Surrogate-model predictions

Task: estimate the ML-predicted r2SCAN+rVV10 result for P-4m2 AlInP2(112) [zincblende (110)] on Pnma SrSnO3(001).
Answer: work of separation 1.7 J/m²

Task: estimate the ML-predicted r2SCAN+rVV10 result for the bcc W(110)/TmIn3(110) interface.
Answer: work of separation 3.1 J/m²

Q: What does ML-predicted r2SCAN+rVV10 give for the CaF2(111)/KLaO2(0001) interface?
A: The work of separation is 0.3 J/m².

Task: estimate the ML-predicted r2SCAN+rVV10 result for the PbSe(110)/Sc4C3(110) interface.
Answer: work of separation 2.2 J/m²

Q: What does ML-predicted r2SCAN+rVV10 give for the InTaO4(110)/ferroelectric orthorhombic HfO2(110) interface?
A: The work of separation is 3.5 J/m².

Q: What does ML-predicted r2SCAN+rVV10 give for the Ti3InN(111)/Mg4Ta2O9(0001) interface (remark: this method failed a lab check: work of separation)?
A: The work of separation is 1.2 J/m².

Q: What does ML-predicted r2SCAN+rVV10 give for the TaB2(10-12)/CdGeAs2(101) interface (remark: this method failed a lab check: work of separation)?
A: The work of separation is 2 J/m².

Q: What does ML-predicted r2SCAN+rVV10 give for the hexagonal Co(10-10)/NdBO3(100) interface (remark: this method failed a lab check: work of separation)?
A: The work of separation is 1.4 J/m².

Q: What does ML-predicted r2SCAN+rVV10 give for the PtSi(101)/La2BiO2(103) interface?
A: The work of separation is 1.6 J/m².

Q: What does ML-predicted r2SCAN+rVV10 give for the Sc5Ge3(0001)/TiRe(111) interface?
A: The work of separation is 4.6 J/m².

Task: estimate the ML-predicted r2SCAN+rVV10 result for the HfW2(110)/IrSb3(110) interface (remark: this method failed a lab check: work of separation).
Answer: work of separation 3.7 J/m²

Task: estimate the ML-predicted r2SCAN+rVV10 result for the YCu5(0001)/PdSe2(001) interface (remark: this method failed a lab check: work of separation).
Answer: work of separation 2 J/m²

Q: What does ML-predicted r2SCAN+rVV10 give for Pm-3m HoHg(110) on I-4 Cu2ZnSnS4(100) (remark: this method failed a lab check: work of separation)?
A: The work of separation is 2.3 J/m².

Q: What does ML-predicted r2SCAN+rVV10 give for the Yb(111)/RbDyS2(10-14) interface (remark: this method failed a lab check: work of separation)?
A: The work of separation is 1.2 J/m².

Q: What does ML-predicted r2SCAN+rVV10 give for the hexagonal CdSe(11-20)/Gd2Ti2O7(100) interface?
A: The work of separation is 0.6 J/m².

Q: What does ML-predicted r2SCAN+rVV10 give for I41/amd Sn(101) on R-3m Ba3V2O8(0001) (remark: this method failed a lab check: work of separation)?
A: The work of separation is 0.4 J/m².

Task: estimate the ML-predicted r2SCAN+rVV10 result for P21/m ZrTe3(10-1) on R3c BiFeO3(11-20) (remark: this method failed a lab check: work of separation).
Answer: work of separation 1 J/m²

Task: estimate the ML-predicted r2SCAN+rVV10 result for P-62m Pd2Si(0001) on P6/mmm ZrB2(0001).
Answer: work of separation 4.6 J/m²

Task: estimate the ML-predicted r2SCAN+rVV10 result for C2/m TaSb2(20-1) on Fd-3m HfW2(100).
Answer: work of separation 3.2 J/m²

Q: What does ML-predicted r2SCAN+rVV10 give for the tetragonal BaTiO3(100)/Nd2O2Se(01-11) interface?
A: The work of separation is 1.5 J/m².

Q: What does ML-predicted r2SCAN+rVV10 give for the Sr2PdO3(001)/BaH2(001) interface?
A: The work of separation is 0.8 J/m².

Q: What does ML-predicted r2SCAN+rVV10 give for I41/amd Sn(110) on P63/mmc Pr(0001)?
A: The work of separation is 2.3 J/m².

Q: What does ML-predicted r2SCAN+rVV10 give for the bcc W(111)/Ir3Si(001) interface?
A: The work of separation is 6 J/m².

Task: estimate the ML-predicted r2SCAN+rVV10 result for the Al-ended LiAlO2(101) (γ-LiAlO2 structure)–Y(0001) interface (remark: this method failed a lab check: a work of adhesion's change between two substrates).
Answer: work of separation 2.5 J/m²

Task: estimate the ML-predicted r2SCAN+rVV10 result for the Al(110)/Y5Si3(10-10) interface.
Answer: work of separation 2.2 J/m²

Task: estimate the ML-predicted r2SCAN+rVV10 result for the Ta3B2(100)/Ag3Sn(001) interface.
Answer: work of separation 2.6 J/m²

Q: What does ML-predicted r2SCAN+rVV10 give for the Na3OCl(110)/cubic CdSe(110) interface?
A: The work of separation is 1 J/m².

Q: What does ML-predicted r2SCAN+rVV10 give for the NdBO3(011)/Li2CN2(101) interface?
A: The work of separation is 0.9 J/m².

Task: estimate the ML-predicted r2SCAN+rVV10 result for the Na2Te(111)/Se(10-10) interface.
Answer: work of separation 0.4 J/m²

Q: What does ML-predicted r2SCAN+rVV10 give for Cmcm TiSi2(021) on P-3m1 Pr2O3(01-11) (remark: this method failed a lab check: work of separation)?
A: The work of separation is 1.4 J/m².

Task: estimate the ML-predicted r2SCAN+rVV10 result for the SnO2(100)/PtO2(110) interface.
Answer: work of separation 1 J/m²

Q: What does ML-predicted r2SCAN+rVV10 give for the Mg2Sn(111)/hexagonal CdSe(10-10) interface?
A: The work of separation is 0.7 J/m².